Mg4CdSe5 [I-4], P on Se's site by ML-HSE06 hybrid DFT (remark: further charges may be stable) → transition level above valence band (0/-1) 1.32 eV
crystalline MoVN₂/a-ZrO₂, with 4.5 O/nm² at the interface by ML-r2SCAN meta-GGA (remark: a learned potential made the glass; this method failed a lab check) → effective work function 5.03 eV
YIrCo3 [I4mm] by ML-PBEsol with spin–orbit coupling → phonon-limited resistivity at 300 K 42.2 μΩ cm
Ag₂TeO₄(001) [Fddd] covered by cubic BeSe(110) by ML-r²SCAN+rVV10 (remark: this method failed a lab check) → work of separation 1.16 J/m²
cubic Si(111) covered by orthorhombic AlInN₂(100) [wurtzite (11-20)] by ML-r²SCAN+rVV10 (remark: this method failed a lab check) → work of separation 2.75 J/m²
amorphous Hf84Co16 oxynitride with 36% N by ML-r²SCAN+rVV10 (remark: a learned potential made the glass) → Young's modulus 157 GPa
cubic SrTiO₃(100) on a rhombohedral RbTbSe₂(112̄0) substrate by ML-r²SCAN+rVV10 with HSE06 band edges (remark: 4f levels left out) → valence offset (film less substrate) -2.27 eV
Al₄AgBPt₃(101) slab [I4₁/amd] by ML-r2SCAN meta-GGA → surface energy 1.35 J/m2
CdBeSe2 [Cm], temperature: 300 by ML-r2SCAN meta-GGA → mean lattice thermal conductivity with one isotope of each element at 300 K by the Boltzmann equation in r2SCAN 7.1 W/(m K)
Rb₆Be₈O₁₁ [P1̄] by ML-r2SCAN meta-GGA → shear modulus 20.9 GPa
W₂AuP₃ [P6̄m2], neutral V_P center, P-rich regime by ML-r2SCAN meta-GGA → formation energy 2.60 eV
Nb₆C₅/β-Ga₂O₃(001) Schottky contact by ML-r2SCAN meta-GGA → interface energy 1.01 J/m²
WC/Ga₂AsSb(110) Schottky contact by ML-r2SCAN meta-GGA → interface energy 2.47 J/m²
K₂AgCuCl₄ [Imma] by ML-r²SCAN+rVV10 → mean electron effective mass 0.49 m_e
interface between Au(111) and Mo-ended Mo₃Si(110) (A15 type) by ML-r²SCAN+rVV10 (remark: this method failed a lab check) → work of separation 3.45 J/m²
SrPbCdO₂Br₂ [Cm] by ML-r2SCAN meta-GGA → hole mass 2.25 m_e
Nb (niobium metal) [Im3̄m], dilute limit of Cr doping by ML-r2SCAN meta-GGA → heat of solution from its element 0.41 eV
Ga₂Ir₂O₇ [Fd3̄m] by ML-r2SCAN meta-GGA (remark: without LO-TO splitting) → highest zone-center phonon frequency 765 cm-1
La₂Cu₅Ge₃(010) slab [Ibam] by ML-r²SCAN+rVV10 → surface energy 1.40 J/m2
BaMgO₂ [P2] by ML-r²SCAN, quasi-harmonic to first order → mean linear thermal expansion at 300 K by r2SCAN 10.8 10⁻⁶/K
F in Ag at 800 K by ML-r2SCAN meta-GGA → free energy of segregation to grain boundaries -0.59 eV
ordered CoAs₀.₅P₁.₅(201̄) slab [P2₁] by ML-RPBE → adsorption energy of N by RPBE 1.08 eV
a-Mg₄₇.₃Al₄.₁O₃₈.₉N₉.₇ by ML-HSE06 hybrid DFT (remark: a learned potential made the glass) → estimated gap with tail states 3.12 eV
K2MoI4O14 [P1], (001) surface by an ML model of the study of adsorption in HSE06 (starting from r²SCAN's structures) → adsorption energy of H by HSE06 -0.21 eV
1L-MoSSe (Se side down) supported on VSe₂ by ML-r²SCAN+rVV10 with HSE06 band edges (remark: this method failed a lab check) → electron barrier 1.45 eV
Sc₃PdNi₃Ge₂ [P6̄2m] by ML-r2SCAN meta-GGA → plasma frequency 3.71 eV
LiCa₂V₃Fe₂Ir₄ [P3̄m1] by ML-r2SCAN meta-GGA → shear modulus 53 GPa
Sc2TiNi2 [Immm] by ML-r2SCAN meta-GGA → bulk modulus 110 GPa
HfOsIr(021) slab [Pnnm] by ML-r2SCAN meta-GGA → surface energy 2.66 J/m2
crystalline MoTa on amorphous HfO2 with 2 O/nm² between them by ML-r2SCAN meta-GGA (remark: a learned potential made the glass; this method failed a lab check) → effective work function 3.95 eV
Fr3K2Rb15Ag10P10 [P-3] by ML-r²SCAN+rVV10 → mean electron effective mass 0.42 m_e
Bi₄TeSe₂ [R3̄m] by ML-r2SCAN meta-GGA → plasma frequency 0.97 eV